According to ML-r2SCAN+rVV10 shifted to the HSE06 gap, GeK2MnTe4 (space group I-42m) has a n_∞ of 2.69. According to ML-r2SCAN shifted to the HSE06 gap, SrCa5Te6 (space group C2/m) has a n_∞ of 2.40. At the ML-r2SCAN+rVV10 shifted to the HSE06 gap level, Cl5Rb2SeTa (space group I4mm) shows a n_∞ of 1.96. According to ML-r2SCAN shifted to the HSE06 gap with spin–orbit coupling, Ag5BiSe4 (space group Immm) has a n_∞ of 4.07. According to ML-r2SCAN+U shifted to the HSE06 gap, ZnTiHf(PO4)3 (space group R3c) has a n_∞ of 1.69. At the ML-r2SCAN shifted to the HSE06 gap level, BS3Y (space group P2_1/c) shows a n_∞ of 2.45. At the ML-r2SCAN shifted to the HSE06 gap level, Ag5Au4Br3Cs6F32 (space group Pnc2) shows a n_∞ of 1.85. According to ML-r2SCAN+rVV10 shifted to the HSE06 gap, Fr2HHgSb (space group P2_1/m) has a n_∞ of 2.69.